ML-r2SCAN+D3 predicts that a-Te0.57Sb0.22As0.21 (remark: a learned potential made the glass) has an energy of formation (E_form) of 0.06 eV/atom.

ML-r2SCAN+rVV10 gives P6/mmm LaZn5(0001) on P42/mnm TiO2(101) (remark: this method failed a lab check) a work of separation of 1.53 J m-2.

ML-DFT (r2SCAN) predicts that an ordered SnSe0.25S1.75(1 3 0) slab (Cmcm) has an E_vac − E_VBM of 6.17 eV.

ML-DFT (r2SCAN) gives a TaNb2Ir(1 1 1) slab (P42/mmc) a WF of 3.94 eV.

ML-DFT (r2SCAN) gives the silicon (100)–Lu5Si3 interface, with interfacial S a specific interfacial energy of 0.32 J m-2.

ML-DFT (r2SCAN) predicts that RbNb2O6 (Fd-3m) has a modulus of rigidity of 56 GPa.

ML-r2SCAN+rVV10 predicts that yttrium fluoride (010) (β-YF3 type) covered by calcium (111) (remark: this method failed a lab check) has a work of separation of 0.57 J m-2.

ML-r2SCAN+rVV10 with HSE06 band edges gives Hf(0001) on SrF2(110) (fluorite structure) an electron Schottky barrier of 2.34 eV.

an ML model of a dielectric-dependent hybrid + SOC gives the junction between β-Al0.75Ga1.25O3 and β-AlIn0.5Ga0.5O3, coherently strained to (010)-oriented β-Al0.75Ga1.25O3 (remark: this method failed a lab check) a conduction band step from β-Al0.75Ga1.25O3 to β-AlIn0.5Ga0.5O3 of -0.87 eV.

ML-r2SCAN+U+rVV10 predicts that CrHP2F7·7H2O (P-1) has a hole mass of 34 m0.

ML-DD-RSH-CAM predicts that fluorine replacing sulfur in P2S3 (P21/c) (remark: further charges may be stable) has a transition level ε(+1/0) measured from the VBM of 1.59 eV.

ML-DFT (r2SCAN) predicts that an YAsGa4(1 1 0) slab (Cmcm) has a WF of 4.10 eV.